Surrogate-model predictions

Formula; Method; Remark; Work of separation [J/m2]
P-4m2 AlGaAs2(001) [zincblende (100)] on I-42d MgSiAs2(001); estimated r²SCAN+rVV10; -; 1.42
hexagonal CuScO2(11-20) covered by cubic MgSe(100); estimated r²SCAN+rVV10; -; 0.94
Al3Sc(111) on top of W2C(101) (ζ-Fe2N structure); estimated r²SCAN+rVV10; this method has passed no lab check, and failed one on pairs that react; 3.5
rhombohedral MoS2(0001) covered by cubic K2SiF6(110); estimated r²SCAN+rVV10; -; 0.21
monoclinic ZrS3(001) covered by orthorhombic BaCO3(101); estimated r²SCAN+rVV10; -; 0.28
P-31m Ta2N(0001) on F-43m CdTe(111)B; estimated r²SCAN+rVV10; this method failed a lab check: work of separation; 2.63
hexagonal TlInS2(0001) covered by hexagonal CoSn(0001); estimated r²SCAN+rVV10; this method failed a lab check: work of separation; 0.83
Fm-3m Co2FeAl(100) on Pnma SrRuO3(010); estimated r²SCAN+rVV10; -; 4.36
Pt(111) on top of Ru-terminated RuSi(111) (caesium chloride structure); estimated r²SCAN+rVV10; this method has passed no lab check, and failed one on pairs that react; 3.78
Im-3m Mo(111) on Pm-3m LaB6(111); estimated r²SCAN+rVV10; -; 2.93
tetragonal TaP(001) covered by tetragonal CuAl2(101); estimated r²SCAN+rVV10; -; 3.86
cubic ThN(100) covered by cubic TiN(100); estimated r²SCAN+rVV10; -; 1.44
tetragonal SrCu2O2(100) covered by orthorhombic NiGe(001); estimated r²SCAN+rVV10; this method failed a lab check: work of separation; 1.58
Ru(0001) on top of ScPO4(100) (zircon structure); estimated r²SCAN+rVV10; this method failed a lab check: a work of adhesion's change between two substrates; 0.85
cubic KH(100) covered by cubic Mg3NF3(100); estimated r²SCAN+rVV10; -; 1.22
Cmcm TiSi2(010) on Pnnm CaCl2(100); estimated r²SCAN+rVV10; this method failed a lab check: work of separation; 0.62
orthorhombic Pd3S(001) covered by cubic LuMg(100); estimated r²SCAN+rVV10; -; 4.74
hexagonal Zr(10-11) covered by tetragonal Pd4S(100); estimated r²SCAN+rVV10; -; 4.79
cubic Ca(100) covered by tetragonal Mo2B(101); estimated r²SCAN+rVV10; -; 2.2
cubic Pb(100) covered by cubic TmIn3(100); estimated r²SCAN+rVV10; -; 1.28
I4/mcm Nb5Ge3(110) on Fd-3m YNi2(110); estimated r²SCAN+rVV10; -; 4.01
Ni(111) on CaCO3(10−14) (calcite structure); estimated r²SCAN+rVV10; this method failed a lab check: a work of adhesion's change between two substrates; 0.87
cubic YNi2(110) covered by tetragonal Mo5Ge3(110); estimated r²SCAN+rVV10; -; 3.92
cubic PbTiO3(110) covered by orthorhombic CdP2(100); estimated r²SCAN+rVV10; -; 0.89